Values estimated by a neural network for real and hypothetical materials (not simulated directly)

## Mn₅Ge₃ (0001)/TeO₂ (101)
ML-r²SCAN+rVV10 with HSE06 band edges results
remark: this method failed a lab check
Ec − EF at the interface: 1.5 eV

## HfSiF₈ [Pnma, No. 62]
ML-r²SCAN+rVV10 results
estimated band-gap energy: 7.1 eV

## Ga₄B₆O₁₅ [R3, No. 146], boron-on-gallium antisite (B_{Ga})
ML-DD-RSH-CAM results
remark: further charges may be stable
E(1+/0) - E_VBM: 2.6 eV

## V4N [P3121]
ML-r2SCAN meta-GGA results
bulk elastic modulus: 214 GPa

## ThSe₂Br₂ in bilayer form
ML-r²SCAN+rVV10 results
remark: this method failed a lab check
separation energy per unit area: 0.22 J/m²

## BeGeP2 [I-42d]
ML-r2SCAN meta-GGA results
hole effective mass: 0.4 m0

## Pca21 Bi2MoO6(110) on P-4m2 AlInP2(001) [zincblende (100)]
ML-r²SCAN+rVV10 with HSE06 band edges results
valence band discontinuity ΔEv (positive if higher in Bi₂MoO₆): -2.2 eV

## TaMoN on GaN(000-1)
ML-r²SCAN with HSE06 band edges results
remark: this method failed a lab check
Ec − EF at the interface: 1.0 eV

## Sb (011̄2)/1L Sb₂Te₃
ML-r²SCAN+rVV10 with HSE06 band edges results
remark: this method failed a lab check
Ec − EF at the interface: -0.2 eV

## lanthanum palladium oxide (La₂Pd₂O₅) [P4₂/m, No. 84], nitrogen replacing oxygen (N_{O})
ML-HSE06 hybrid DFT results
remark: further charges may be stable
E(1+/0) - E_VBM: 0.4 eV

## potassium scandium chloride (K₃Sc₂Cl₉) [P6₃/mmc, No. 194]
ML-r²SCAN+rVV10 results
hole effective mass: 2.0 m0

## IrGe (011)/MgTe (112̄0) interface
ML-r²SCAN+rVV10 results
remark: this method failed a lab check
work of separation per unit area: 0.9 J/m²

## In0.0625Ga0.9375As/AlAs0.125Sb0.875 on InAs(001)
ML-HSE06+SOC results
remark: this method failed a lab check
valence band discontinuity ΔEv (positive if higher in In₀.₀₆₂₅Ga₀.₉₃₇₅As): 0.2 eV

## ZnZr(PO4)2 [C2]
ML-r2SCAN meta-GGA results
formation energy per atom: -2.7 eV/atom

## cerium zirconium oxide (Ce₃Zr₂O₉) [Cm, No. 8]
ML-r²SCAN+U results
ωp: 0.3 eV

## Ni-Ru-Rh-W compound Ni₉Ru₃RhW₄ [C2/m, No. 12]
ML-r2SCAN meta-GGA results
formation energy per atom: 0.0 eV/atom

## Cu₂ZnSiTeS₃ [Cm, No. 8], molybdenum replacing zinc (Mo_{Zn}), at the allowed chemical potentials that minimize its formation energy
ML-r²SCAN with HSE06 band edges results
remark: further charges may be stable
formation energy (EF = Eg/2): 2.2 eV

## Sr-Pt-Ga-Ir compound Sr₂Pt₄Ga₃Ir [P4̄m2, No. 115]
ML-r2SCAN meta-GGA results
ωp: 3.3 eV

## manganese ruthenium germanide (Mn₂RuGe) [F4̄3m, No. 216], (110) facet
ML-r2SCAN meta-GGA results
vacuum work function: 4.5 eV

## junction between In₀.₃₁₂₅Al₀.₆₈₇₅As₀.₇₅P₀.₂₅ and Al₀.₃₇₅Ga₀.₆₂₅As₀.₈₁₂₅P₀.₁₈₇₅ (substrate: GaP₀.₅₆₂₅Sb₀.₄₃₇₅(001))
ML-HSE06+SOC results
remark: this method failed a lab check
valence band discontinuity ΔEv (positive if higher in In₀.₃₁₂₅Al₀.₆₈₇₅As₀.₇₅P₀.₂₅): -0.2 eV

## lithium zinc aluminum telluride (LiZnAlTe₃) [Cm, No. 8], magnesium replacing aluminum (Mg_{Al})
ML-r²SCAN+rVV10 with HSE06 band edges results
remark: further charges may be stable
E(0/1-) - E_VBM: 0.2 eV

## Al-In-Fe-Ag compound Al₁₀In₃Fe₃Ag₄ [P4/mbm, No. 127]
ML-r2SCAN meta-GGA results
estimated band-gap energy: 0.0 eV

## MoRu on amorphous HfSiO4
ML-r2SCAN meta-GGA results
remark: a learned potential made the glass
unrelaxed work of adhesion: 1.5 J/m²

## CaSiAs₂ [I4̄2d, No. 122], silicon-on-calcium antisite (Si_{Ca})
ML-r²SCAN with HSE06 band edges results
remark: further charges may be stable
E(0/1-) - E_VBM: 1.2 eV